Ti5Ge3 deposited on Ge(110) | ML-r²SCAN with HSE06 band edges (remark: this method failed a lab check) | Φ_Bn 0.5 eV
Mo2C deposited on GaN(0001) | ML-r²SCAN with HSE06 band edges (remark: this method failed a lab check) | Φ_Bn 1.2 eV
PtSn deposited on O-terminated diamond(111) | ML-r²SCAN with HSE06 band edges (remark: this method failed a lab check) | Φ_Bn 4.1 eV
Y5Ge3 on ZnO(000-1) | ML-r²SCAN with HSE06 band edges (remark: this method failed a lab check) | Φ_Bn 0.0 eV
LaOs2 deposited on 4H-SiC(000-1) | ML-r²SCAN with HSE06 band edges (remark: this method failed a lab check) | Φ_Bn 1.5 eV
Hf5Si3 deposited on ZnO(10-10) | ML-r²SCAN with HSE06 band edges (remark: this method failed a lab check) | Φ_Bn -0.3 eV
V3Pd deposited on H-terminated diamond(001) | ML-r²SCAN with HSE06 band edges (remark: this method failed a lab check) | Φ_Bn 4.6 eV
HfAl3 deposited on 6H-SiC(000-1) | ML-r²SCAN with HSE06 band edges (remark: this method failed a lab check) | Φ_Bn 2.1 eV
Pt2Si deposited on AlGaN2(000-1) | ML-r²SCAN with HSE06 band edges (remark: this method failed a lab check) | Φ_Bn 2.0 eV
NbIr deposited on AlN(000-1) | ML-r²SCAN with HSE06 band edges (remark: this method failed a lab check) | Φ_Bn 2.2 eV
MgPd deposited on InAs(001) | ML-r²SCAN with HSE06 band edges (remark: this method failed a lab check) | Φ_Bn -0.5 eV
Nb5Si3 on 4H-SiC(000-1) | ML-r²SCAN with HSE06 band edges (remark: this method failed a lab check) | Φ_Bn 1.5 eV
ScAu deposited on GaN(0001) | ML-r²SCAN with HSE06 band edges (remark: this method failed a lab check) | Φ_Bn 1.0 eV
CuGa2 deposited on β-Ga2O3(100) | ML-r²SCAN with HSE06 band edges (remark: this method failed a lab check) | Φ_Bn 0.4 eV
WB2 on AlSb(110) | ML-r²SCAN with HSE06 band edges (remark: this method failed a lab check) | Φ_Bn 0.8 eV
VPt2 deposited on ZnO(000-1) | ML-r²SCAN with HSE06 band edges (remark: this method failed a lab check) | Φ_Bn 0.2 eV
ZrNi deposited on ZnO(0001) | ML-r²SCAN with HSE06 band edges (remark: this method failed a lab check) | Φ_Bn -0.6 eV
TiZn2 deposited on Ge(111) | ML-r²SCAN with HSE06 band edges (remark: this method failed a lab check) | Φ_Bn 0.5 eV
PtGe2 deposited on BeTe(110) | ML-r²SCAN with HSE06 band edges (remark: this method failed a lab check) | Φ_Bn 1.8 eV
ZrC on SiGe(001) | ML-r²SCAN with HSE06 band edges (remark: this method failed a lab check) | Φ_Bn 0.5 eV
NbGe2 deposited on H-terminated diamond(110) | ML-r²SCAN with HSE06 band edges (remark: this method failed a lab check) | Φ_Bn 4.9 eV
HfRh3 deposited on ZnS(001) | ML-r²SCAN with HSE06 band edges (remark: this method failed a lab check) | Φ_Bn 1.0 eV
ZrNi2Si2 on F-terminated diamond(110) | ML-r²SCAN with HSE06 band edges (remark: this method failed a lab check) | Φ_Bn 0.7 eV
PdCu3 on InAlP2(110) | ML-r²SCAN with HSE06 band edges (remark: this method failed a lab check) | Φ_Bn 1.1 eV
AuCu deposited on O-terminated diamond(001) | ML-r²SCAN with HSE06 band edges (remark: this method failed a lab check) | Φ_Bn 2.8 eV
Mg2Au on O-terminated diamond(110) | ML-r²SCAN with HSE06 band edges (remark: this method failed a lab check) | Φ_Bn 3.5 eV
HfC deposited on Si(111) | ML-r²SCAN with HSE06 band edges (remark: this method failed a lab check) | Φ_Bn 0.3 eV
Al on diamond(110) | ML-r²SCAN with HSE06 band edges (remark: this method failed a lab check) | Φ_Bn 4.4 eV
ScPt deposited on ZnO(0001) | ML-r²SCAN with HSE06 band edges (remark: this method failed a lab check) | Φ_Bn -0.6 eV
SnP3 on GaN(10-10) | ML-r²SCAN with HSE06 band edges (remark: this method failed a lab check) | Φ_Bn 0.7 eV
MgPd deposited on Si(001) | ML-r²SCAN with HSE06 band edges (remark: this method failed a lab check) | Φ_Bn 0.5 eV
Pd2As deposited on Si(001), with interfacial Li | ML-r²SCAN with HSE06 band edges (remark: this method failed a lab check) | Φ_Bn 0.6 eV